A fitted model's guesses (not first-principles results).

Sb4O4(O2)3 (space group C2/m) | ML-r2SCAN+rVV10 (remark: without LO-TO splitting) | highest zone-center phonon frequency: 871 cm-1
AgFe(CO3)2 (space group R-3, #148) | ML-r2SCAN+U (remark: without LO-TO splitting) | highest zone-center phonon frequency: 1435 cm-1
CdS2 (space group Pa-3, #205) | ML-r2SCAN0 (remark: without LO-TO splitting) | highest zone-center phonon frequency: 525 cm-1
RhPdBi6 (space group Pmmn, #59) | ML-DFT-r2SCAN (remark: without LO-TO splitting) | highest zone-center phonon frequency: 173 cm-1
Ba14Sc2B3Sb9S36 (space group R-3, #148) | ML-DFT-r2SCAN (remark: without LO-TO splitting) | highest zone-center phonon frequency: 824 cm-1
NaErTe2 (space group R-3m) | ML-r2SCAN+rVV10 (remark: without LO-TO splitting) | highest zone-center phonon frequency: 165 cm-1
Sr2PmSb3Te8 (space group C2/m, #12) | ML-r2SCAN+rVV10 (remark: without LO-TO splitting) | highest zone-center phonon frequency: 164 cm-1
Sm3FeAlS7 (space group P63, #173) | ML-r2SCAN+rVV10 (remark: without LO-TO splitting) | highest zone-center phonon frequency: 485 cm-1
Co2Cu3Rh4Au3O12 (space group C2/m) | ML-r2SCAN+U (remark: without LO-TO splitting) | highest zone-center phonon frequency: 676 cm-1
NiO2 (space group C2/m) | ML-r2SCAN+rVV10 (remark: without LO-TO splitting) | highest zone-center phonon frequency: 732 cm-1
Ni2Mn(OH)6 (space group P21/c, #14) | ML-r2SCAN+U (remark: without LO-TO splitting) | highest zone-center phonon frequency: 3676 cm-1
Sc3SbO (space group Pm-3m) | ML-r2SCAN+rVV10 (remark: without LO-TO splitting) | highest zone-center phonon frequency: 395 cm-1
iron metagermanate (space group C2/c, #15) | ML-r2SCAN+U (remark: without LO-TO splitting) | highest zone-center phonon frequency: 829 cm-1
LaYGaN3 (space group C2/c, #15) | ML-r2SCAN+rVV10 (remark: without LO-TO splitting) | highest zone-center phonon frequency: 703 cm-1
NaBa2Nb3O10 (space group P4/mmm) | ML-DFT-r2SCAN (remark: without LO-TO splitting) | highest zone-center phonon frequency: 880 cm-1
Li5Tl10Cr3F24 (space group P-42m, #111) | ML-r2SCAN+U (remark: without LO-TO splitting) | highest zone-center phonon frequency: 574 cm-1
Sr3TeO6 (space group C2221) | ML-DFT-r2SCAN (remark: without LO-TO splitting) | highest zone-center phonon frequency: 738 cm-1
TiWTe3F (space group P3m1) | ML-r2SCAN+rVV10 (remark: without LO-TO splitting) | highest zone-center phonon frequency: 366 cm-1
rubidium beryllium phosphate (space group Pna21, #33) | ML-DFT-r2SCAN (remark: without LO-TO splitting) | highest zone-center phonon frequency: 1199 cm-1
TlSr4Fe2O9 (space group Fmm2, #42) | ML-r2SCAN+U (remark: without LO-TO splitting) | highest zone-center phonon frequency: 618 cm-1
BaN4Al6O15 (space group Im-3m, #229) | ML-r2SCAN+U (remark: without LO-TO splitting) | highest zone-center phonon frequency: 1315 cm-1
ZnGeTeO6 (space group P-31c, #163) | ML-r2SCAN+U (remark: without LO-TO splitting) | highest zone-center phonon frequency: 738 cm-1
CaSi3 (space group P63/mmc, #194) | ML-DFT-r2SCAN (remark: without LO-TO splitting) | highest zone-center phonon frequency: 419 cm-1
BeZnTe2 (space group R3m) | ML-r2SCAN+rVV10 (remark: without LO-TO splitting) | highest zone-center phonon frequency: 468 cm-1
Ba2Sr2BeCd2O7 (space group P4/mbm, #127) | ML-DFT-r2SCAN (remark: without LO-TO splitting) | highest zone-center phonon frequency: 838 cm-1
PtHfO4 (space group I41md, #109) | ML-DFT-r2SCAN (remark: without LO-TO splitting) | highest zone-center phonon frequency: 781 cm-1
Ba3O2Te (space group I4/mmm, #139) | ML-DFT-r2SCAN (remark: without LO-TO splitting) | highest zone-center phonon frequency: 341 cm-1
Al3GaN4 (space group P-4m2, #115) | ML-DFT-r2SCAN (remark: without LO-TO splitting) | highest zone-center phonon frequency: 766 cm-1
dicesium trisulfide (space group I-42d, #122) | ML-r2SCAN+rVV10 (remark: without LO-TO splitting) | highest zone-center phonon frequency: 469 cm-1
strontium dicarbide (space group Cmce, #64) | ML-DFT-r2SCAN (remark: without LO-TO splitting) | highest zone-center phonon frequency: 1975 cm-1
CsLuCdSe3 (space group Pnn2, #34) | ML-r2SCAN+rVV10 (remark: without LO-TO splitting) | highest zone-center phonon frequency: 215 cm-1
calcium dodecahydro-closo-dodecaborate (space group C2/c, #15) | ML-DFT-r2SCAN (remark: without LO-TO splitting) | highest zone-center phonon frequency: 2682 cm-1